{"compound": "triclinic SiZrO4", "space_group": "P-1, no. 2", "system": "migration of the O vacancy, ion charge: -2, path: the easiest", "method": "ML-HSE06 on a learned potential's paths", "diffusion barrier [eV]": 0.9}
{"compound": "tetragonal ZnBeSe2", "space_group": "I-42d, no. 122", "system": "migration of the Zn vacancy, ion charge: 2, path: the easiest", "method": "ML-HSE06 on a learned potential's paths", "diffusion barrier [eV]": 1.0}
{"compound": "monoclinic LaBi2O4Br", "space_group": "P2_1/c, no. 14", "system": "migration of the Bi vacancy, ion charge: 2, path: the easiest", "method": "ML-r²SCAN on a learned potential's paths", "diffusion barrier [eV]": 2.0}
{"compound": "MgCu2O2", "space_group": "P-6", "system": "Cu migration by the interstitial mechanism, charge: 1, path: the easiest", "method": "ML-HSE06 on a learned potential's paths", "diffusion barrier [eV]": 0.1}
{"compound": "tetragonal Sr2Ge2RuPb", "space_group": "I4/mmm, no. 139", "system": "migration of the Ge vacancy, path: the easiest", "method": "ML-r²SCAN on a learned potential's paths", "diffusion barrier [eV]": 1.7}
{"compound": "monoclinic ordered ScSn0.5Ge0.5", "space_group": "P2_1/m, no. 11", "system": "migration of the Sc vacancy, path: the easiest", "method": "ML-r²SCAN on a learned potential's paths", "diffusion barrier [eV]": 1.5}
{"compound": "orthorhombic ordered In0.5Al0.5P", "space_group": "Pmn2_1, no. 31", "system": "migration of the Al vacancy, ion charge: 3, path: the easiest", "method": "ML-r²SCAN on a learned potential's paths", "diffusion barrier [eV]": 1.9}
{"compound": "hexagonal Sc5Si3C", "space_group": "P6_3/mcm, no. 193", "system": "migration of the Si vacancy, path: the easiest", "method": "ML-r²SCAN on a learned potential's paths", "diffusion barrier [eV]": 1.5}
{"compound": "Nb2OsB2", "space_group": "P4/mnc", "system": "B migration by the vacancy mechanism, path: the easiest", "method": "ML-r²SCAN on a learned potential's paths", "diffusion barrier [eV]": 3.2}
{"compound": "tetragonal Ni2PdCu2", "space_group": "I4/mmm, no. 139", "system": "Cu diffusing interstitially, path: the easiest", "method": "ML-r²SCAN on a learned potential's paths", "diffusion barrier [eV]": 0.2}
{"compound": "orthorhombic Sc2Cu2Sn2Bi2S9", "space_group": "Cmcm, no. 63", "system": "migration of the Cu vacancy, ion charge: 1, path: the easiest", "method": "ML-HSE06 on a learned potential's paths", "diffusion barrier [eV]": 1.0}
{"compound": "triclinic Sr2SiGeO6", "space_group": "P1, no. 1", "system": "migration of the Sr vacancy, ion charge: 2, path: the easiest", "method": "ML-r²SCAN on a learned potential's paths", "diffusion barrier [eV]": 1.5}
{"compound": "orthorhombic ZrNi", "space_group": "Cmcm, no. 63", "system": "migration of the Ni vacancy, path: the easiest", "method": "ML-r²SCAN on a learned potential's paths", "diffusion barrier [eV]": 1.0}
{"compound": "rhombohedral Sn4GeO6", "space_group": "R-3c, no. 167", "system": "migration of the O vacancy, ion charge: -2, path: the easiest", "method": "ML-HSE06 on a learned potential's paths", "diffusion barrier [eV]": 0.7}
{"compound": "monoclinic SrGeTe2", "space_group": "Pm, no. 6", "system": "migration of the Sr vacancy, ion charge: 2, path: the easiest", "method": "ML-r²SCAN+rVV10 on a learned potential's paths", "diffusion barrier [eV]": 1.2}
{"compound": "tetragonal Sc2V3InO12", "space_group": "I4_1/a, no. 88", "system": "migration of the In vacancy, ion charge: 3, path: the easiest", "method": "ML-r²SCAN on a learned potential's paths", "diffusion barrier [eV]": 2.4}